Surrogate-model predictions

Q: What does estimated HSE06 give for a nearest-neighbor pair of interstitial beryllium and arsenic at a gallium site in wurtzite GaN (space group P63mc)?
A: The binding energy (positive if they attract) (between neutral defects) is 1.45 eV.

Task: estimate the surrogate HSE06 result for the Li_Hf-S_O complex in monoclinic HfO2.
Answer: pair binding energy at total charge +3 5.73 eV

Q: What does estimated HSE06 give for P on Zr's site next to Sr on Zr's site in monoclinic ZrO2 (space group P21/c)?
A: The binding energy for P_Zr(+1) + Sr_Zr(0) → P_Zr–Sr_Zr(+1) is 1.35 eV.

Q: What does surrogate hybrid DFT (HSE06) give for a vanadium atom occupying a carbon lattice site adjacent to a zinc atom occupying a carbon lattice site in 3C-carborundum (space group #216)?
A: The binding energy (positive if they attract) (vanadium_C(+1) + Zn_C(-2) → vanadium_C–Zn_C(-1)) is 1.26 eV.

Q: What does ML-HSE06 give for the H_i-Mn_i complex in theta-Al2O3?
A: The binding energy (attraction positive) for H_i(+1) + Mn_i(+2) → H_i–Mn_i(+3) is -1 eV.

Task: estimate the ML-estimated HSE06 result for Ca on B's site next to Mg on B's site in h-BN (space group P63/mmc).
Answer: binding energy of the neutral pair 1.93 eV

Task: estimate the surrogate HSE06 result for a nearest-neighbor pair of a V_Hf vacancy and a lutetium atom occupying a hafnium site in HfZrO4 (space group Pc) (an ordered alloy).
Answer: defect-pair binding energy for Lu_Hf(0) + v_Hf(0) → Lu_Hf–v_Hf(0) 0.81 eV

Q: What does ML-predicted HSE06 give for Li on Ge's site next to interstitial C in quartz-type GeO2?
A: The complex binding energy, Li_Ge(-1) + C_i(+2) → Li_Ge–C_i(+1) is 4.78 eV.

Task: estimate the ML-HSE06 result for the O_N substitutional defect paired with La on the Si sublattice at nearest-neighbour distance in beta-Si3N4.
Answer: binding energy for all-neutral constituents 5.03 eV

Task: estimate the surrogate HSE06 result for a nearest-neighbor pair of a Cu interstitial and Ge in place of one In atom in bixbyite In2O3.
Answer: pair binding energy for a Fermi level at the host's own trapped hole's level -0.55 eV

Q: What does ML-HSE06 give for Ga substituting for Si beside substitutional Cu on the Si sublattice in α-quartz SiO2?
A: The binding energy (positive if they attract) (Cu_Si(-2) + Ga_Si(-1) → Cu_Si–Ga_Si(-3)) is -1.32 eV.

Q: What does estimated HSE06 give for the N_i defect next to O on the F sublattice in fluorite CaF2?
A: The pair binding energy (O_F(0) + N_i(+2) → O_F–N_i(+2)) is 1.49 eV.